Estimated by a model fitted to DFT

When tetragonal CoSn$_{2}$(110)/cubic ScB$_{12}$(111) is calculated with ML-estimated r2SCAN+rVV10, the work per unit area to separate the interface into two free surfaces is 2.94 J/m2. We ran ML-estimated r2SCAN+rVV10 on Fm-3m ThSe(100) on Im-3m Li(110) and found that its work per unit area to separate the interface into two free surfaces is 0.85 J/m2. When Im-3m Mo(110) on Fmmm Rb2P3(111) is calculated with ML-estimated r2SCAN+rVV10 (remark: this method failed a lab check: work of separation), the work per unit area to separate the interface into two free surfaces is 1.91 J/m2. We ran ML-estimated r2SCAN+rVV10 on Al3Sc(111) on TiB(101) (FeB structure) (remark: this method has passed no lab check, and failed one on pairs that react) and found that its reversible work per unit area to separate the interface into two free surfaces is 3.29 J/m2. We ran ML-estimated r2SCAN+rVV10 on Immm Sr2PdO3(001) on R-3m KYS2(10-14) and found that its work per unit area to separate the interface into two free surfaces is 1 J/m2. When rhombohedral RbSmSe$_{2}$(10$\bar{1}$4)/rhombohedral B(10$\bar{1}$1) is calculated with ML-estimated r2SCAN+rVV10, the work per unit area to separate the interface into two free surfaces is 1.51 J/m2. When tetragonal CdZnTe$_{2}$(100) [zincblende (110)]/rhombohedral B$_{6}$As(0001) is calculated with ML-estimated r2SCAN+rVV10, the work per unit area to separate the interface into two free surfaces is 1.31 J/m2. When R-3m Ti5Al2C3(0001) on I41/amd TaBO4(100) is calculated with ML-estimated r2SCAN+rVV10 (remark: this method failed a lab check: work of separation), the work per unit area to separate the interface into two free surfaces is 3.3 J/m2. We ran ML-estimated r2SCAN+rVV10 on I4/mmm Bi2O2Se(101) on R-3m CaCN2(01-12) and found that its work per unit area to separate the interface into two free surfaces is 0.46 J/m2. When cubic CsPbBr$_{3}$(110)/cubic GaSb(110) is calculated with ML-estimated r2SCAN+rVV10, the work per unit area to separate the interface into two free surfaces is 0.35 J/m2. We ran ML-estimated r2SCAN+rVV10 on cubic CoAl(100)/hexagonal SrPd$_{5}$(0001) and found that its work per unit area to separate the interface into two free surfaces is 4.98 J/m2. We ran ML-estimated r2SCAN+rVV10 on I4/mmm Y2BiO2(001) on F-43m ZnS(110) (remark: this method failed a lab check: work of separation) and found that its work per unit area to separate the interface into two free surfaces is 1.56 J/m2.